orthorhombic IrGe(001) on a rhombohedral TeO3(11-20) substrate was studied in ML-r2SCAN+rVV10 with HSE06 band edges (remark: this method failed a lab check), where its Schottky barrier height for electrons equals -0.2 eV.
Within ML-r2SCAN+rVV10, non-crystalline IGTO (Ga:Sn:In = 36:35:29) (remark: a learned potential made the glass) is found to have a dens. of 6.3 g/cm^3.
YLu(PO4)2 [P21/m] was studied in ML-DFT (r2SCAN), where its low-frequency dielectric constant equals 9.
the BCrF6(01-12) surface [R-3] (from the bulk band edges) was studied in ML-hybrid DFT (HSE06), where its E_vac − E_VBM equals 10.9 eV.